Estimates for ideal, clean interfaces

NdCd(100) on top of SrO(100) was studied in ML-estimated r2SCAN+rVV10 (remark: this method failed a lab check: work of separation), where its work of separation W_sep equals 1.75 J m-2.
Within ML-estimated r2SCAN+rVV10, Fm-3m Al(100) on P63/mmc Tc(0001) is found to have a work of separation W_sep of 4.21 J m-2.
YbSi2(11-20) on top of Ni5Ge3(100) was studied in ML-estimated r2SCAN+rVV10, where its work of separation W_sep equals 3 J m-2.
Within ML-estimated r2SCAN+rVV10, Tl(0001) on Ni2B(112) (CuAl2 structure) (remark: this method has passed no lab check, and failed one on pairs that react) is found to have a work of separation W_sep of 2.02 J m-2.
NbSe3(10-1) on top of Li2S(111) was studied in ML-estimated r2SCAN+rVV10 (remark: this method failed a lab check: work of separation), where its work of separation W_sep equals 0.28 J m-2.
Within ML-estimated r2SCAN+rVV10, MgSe(100) on top of cubic ZnS(110) is found to have a work of separation W_sep of 0.29 J m-2.
Pnma PdGe(011) on I4/mcm Ta2B(101) was studied in ML-estimated r2SCAN+rVV10, where its work of separation W_sep equals 3.95 J m-2.
Ru(10-10) on top of InP(110) was studied in ML-estimated r2SCAN+rVV10 (remark: this method failed a lab check: work of separation), where its work of separation W_sep equals 2.95 J m-2.
NbGa3(101) on top of GaSb(110) was studied in ML-estimated r2SCAN+rVV10 (remark: this method failed a lab check: work of separation), where its work of separation W_sep equals 1.58 J m-2.
the Pt(111)–Mn5Si3-structured Ti5Si3(10−10) interface was studied in ML-estimated r2SCAN+rVV10 (remark: this method has passed no lab check, and failed one on pairs that react), where its work of separation W_sep equals 5.32 J m-2.
Within ML-estimated r2SCAN+rVV10, the Rh(111)–anti-anatase-structured Mo2N(100) interface (remark: this method has passed no lab check, and failed one on pairs that react) is found to have a work of separation W_sep of 4.19 J m-2.
Within ML-estimated r2SCAN+rVV10, Cu(100) on top of PmPo(100) is found to have a work of separation W_sep of 1.86 J m-2.
Within ML-estimated r2SCAN+rVV10, Im-3m Mo(100) on F-43m GaAs(110) (remark: this method failed a lab check: work of separation) is found to have a work of separation W_sep of 2.86 J m-2.
Au(100) on top of Bi2Ir2O7(100) was studied in ML-estimated r2SCAN+rVV10, where its work of separation W_sep equals 1.15 J m-2.
C2/c Ta6S(100) on R-3c IrF3(01-12) was studied in ML-estimated r2SCAN+rVV10 (remark: this method failed a lab check: work of separation), where its work of separation W_sep equals 3.3 J m-2.
Within ML-estimated r2SCAN+rVV10, Pm-3m YB6(110) on Fm-3m CsH(100) (remark: this method failed a lab check: work of separation) is found to have a work of separation W_sep of 1.09 J m-2.